Properties predicted by machine learning for known or invented materials (not calculations).

Compound	Symmetry	System	Functional	Result
Ta3 V2 W4(0001) surface	P-3m1, trigonal	-	an ML model of the study of adsorption in HSE06 (starting from r2SCAN's structures)	adsorption energy of CO by HSE06 -2.83 eV
In2Cu3Zn	R-3m	(0001) surface	ML-r2SCAN meta-GGA	adsorption energy of H by r2SCAN -0.11 eV
Cu1 Ge2 Sb2(11-20) surface	P3m1, trigonal	-	ML-r2SCAN meta-GGA	adsorption energy of O by r2SCAN 0.26 eV
Fe1 Ir12 Mn3(103) surface	P4/mmm, tetragonal	-	ML-r2SCAN meta-GGA	adsorption energy of H by r2SCAN -0.66 eV